Ba2Cu3AuGa4 (space group I4/mmm)
functional: ML-r²SCAN
predicted energy band gap: 0.0 eV

HfNi2B2C (space group I4/mmm)
functional: ML-r²SCAN
predicted energy band gap: 0.0 eV

Ba5Sn2Zn6 (space group Pbam)
functional: ML-r2SCAN+rVV10
predicted energy band gap: 0.0 eV

La8Bi5Te (space group I-4)
functional: ML-r²SCAN
predicted energy band gap: 0.0 eV